ML estimates for real and hypothetical materials (not simulated directly):

When the Ti4P3/6H-SiC(000-1) interface is calculated with ML-r²SCAN with HSE06 band edges (remark: this method failed a lab check), the barrier height ΦBn is 0.93 eV.
We ran ML-r²SCAN on Sr3La3Mg2Ge14Pd2 [R3] and found that its formation enthalpy is -0.59 eV/atom.
We ran ML-PBEsol on Sr7La2BPd6Pt3 (2 1 1) [F-43m, #216] and found that its γ_surf is 0.78 J m⁻².
We ran an ML model of the study of a defect (r²SCAN, against HSE06's band edges, with one trapped carrier's self-interaction removed) on a Sb dopant on a Sn site in Sn3GeO5 [P21, #4] (remark: further charges may be stable) and found that its defect formation energy E_f (EF at midgap, most favorable chemical potentials) is 0.66 eV.